Estimates, from a fitted model

# ML-estimated volume per atom [Å³ per atom]; ML-estimated incompressibility [gigapascals]; ML-estimated maximum zone-centre phonon frequency [cm⁻¹]; ML-estimated formation enthalpy [eV/atom]; ML-estimated fusion temperature [kelvins]
Gd4SrBaS8: 25 65 330 -2.38 1918
GaH10N2OF5: 8.1 27.9 2800 -1.37 510
Li4Si6O11: 11.4 69 1000 -2.86 1192
Cu2Eu5Sb5O: 27 47.8 260 -1.23 1421
Ta2NiH2O7: 9.8 157 1700 -2.31 1535
BiS5 (P6/mmm): 25 19.6 480 -0.14 640
Sn2PtGd: 23 97 190 -0.88 1659
Mg2CaP2: 22 58 320 -1.12 1801
Ba6Cu0.24Ca5.76K5Sr9O29: 17.1 78 530 -2.65 1768
Cu5RbSe3: 19.6 47.0 220 -0.41 1117
Ag2CoSnSe4: 25 46.5 240 -0.30 971
Sc2Li3B3O9: 10.0 88 1300 -3.03 1550
CeSb2Pd: 24 77 180 -0.95 1554
Ag3Bi3Na2S22As6: 23 31.9 410 -0.27 780
B0.99Ga0.01: 7.6 203 1200 -0.06 2136
Rb3Y2Br9: 36 14.3 200 -2.17 982